Task: estimate the ML-r2SCAN+rVV10 result for F-43m AlSb(110) on P4/mmm TiAl(001) (remark: this method failed a lab check).
Answer: W_sep 2.7 J m⁻²

Q: What does ML-r2SCAN+rVV10 give for Co(0001)/MgAl2O4(001) (remark: this method failed a lab check)?
A: The W_sep is 0.9 J m⁻².

Q: What does ML-r²SCAN give for Pd2InSe3 (No. 164)?
A: The modulus of rigidity is 23 GPa.

Q: What does ML-HSE06 give for the KCuSi2P3 (001) surface (No. 11) (from the bulk band edges)?
A: The IP is 2.6 eV.

Task: estimate the ML-r²SCAN result for Al3Zn on amorphous SiO2 (remark: a learned potential made the glass).
Answer: work per unit area to separate the interface without relaxation 0.8 J m⁻²

Task: estimate the ML-r2SCAN+rVV10 result for KAgGeS3 (No. 14).
Answer: estimated band gap 2.1 eV

Q: What does ML-r2SCAN+rVV10 with HSE06 band edges give for a Pnma BiF3(010)/Fd-3m Si(110) heterostructure, lattice match 2?
A: The VBO (BiF3 relative to Si) is -4.1 eV.

Task: estimate the ML-r²SCAN result for ordered MnCoGe0.5Si0.5 (No. 26).
Answer: plasma energy ħω_p 2.8 eV

Q: What does ML-r2SCAN+rVV10 with HSE06 band edges give for a S_i center in SnBaS2 (No. 160) (remark: further charges may be stable)?
A: The (0/-1) thermodynamic transition level above the valence band edge is 0.9 eV.

Q: What does ML-r2SCANh give for ZnScON (No. 26)?
A: The E_form is -1.9 eV/atom.

Q: What does ML-r2SCAN+rVV10 give for Zr20H28N2O4 (No. 2)?
A: The K0 is 143 GPa.

Task: estimate the ML-HSE06 result for VRuIrZn (No. 216).
Answer: estimated band gap 0.0 eV

Q: What does ML-r2SCAN+U and HSE06 give for Sn7WO16 (No. 71)?
A: The static dielectric constant is 13.

Q: What does ML-r²SCAN give for Ba2Sr2Zr3O8S2 (I4/mmm)?
A: The modulus of rigidity is 62 GPa.

Task: estimate the ML-r2SCAN+rVV10 with HSE06 band edges result for Pnma PtSi(100) on I4/mmm Ba2SnO4(001) (remark: this method failed a lab check).
Answer: ΦBn 0.7 eV

Task: estimate the ML-r²SCAN result for amorphous Sn15Sb4Te38Se43 (at.%) (remark: a learned potential made the glass).
Answer: static dielectric constant 22